Learned estimates of DFT results for possibly hypothetical materials (not first-principles results):

MgS (P3m1, no. 156), S-site vacancy by ML-DD-RSH-CAM (remark: further charges may be stable) => transition level above valence band (0/-1) 5.3 eV
Sc2MoO6 (P42/mnm, no. 136), antisite Mo on the Sc sublattice by ML-r²SCAN with HSE06 band edges (remark: further charges may be stable) => transition level above valence band (0/-1) 2.8 eV
RbLiSeO4 (Cc, no. 9), Rb-site vacancy by ML-r²SCAN with HSE06 band edges (remark: further charges may be stable) => transition level above valence band (0/-1) 1.8 eV
Nd4Si3S12 (R3c, no. 161), S-site vacancy by ML-DD-RSH-CAM (remark: further charges may be stable; 4f levels left out) => transition level above valence band (0/-1) 3.3 eV
Sr2CuO2Br (R-3m), N on O's site by ML-HSE (remark: further charges may be stable) => transition level above valence band (0/-1) 2.3 eV
LaAl3Te6 (C2/m, no. 12), Mg dopant on a La site by ML-r²SCAN+rVV10 with HSE06 band edges (remark: further charges may be stable) => transition level above valence band (0/-1) 0.3 eV
KSmSiS4 (P212121), Co on Sm's site by ML-r²SCAN+rVV10 with HSE06 band edges (remark: further charges may be stable; 4f levels left out) => transition level above valence band (0/-1) 1.5 eV
Hf3O3N2 (Cm), interstitial N by ML-DD-RSH-CAM (remark: further charges may be stable) => transition level above valence band (0/-1) 2.5 eV
NbSe2Cl2 (P-1, no. 2), H interstitial by ML-r²SCAN+rVV10 with HSE06 band edges (remark: further charges may be stable) => transition level above valence band (0/-1) 0.9 eV
ordered In0.5Ga0.5P (R3m, no. 160), C dopant on a P site by ML-r²SCAN with HSE06 band edges (remark: further charges may be stable) => transition level above valence band (0/-1) 0.0 eV
Pb2ZrTiO6 (P4mm, no. 99), Nb dopant on a Zr site by ML-r²SCAN with HSE06 band edges (remark: further charges may be stable) => transition level above valence band (0/-1) 3.3 eV
ordered Ga0.5Al0.5N (Pmc21, no. 26), N-site vacancy by ML-r²SCAN with HSE06 band edges (remark: further charges may be stable) => transition level above valence band (0/-1) 4.1 eV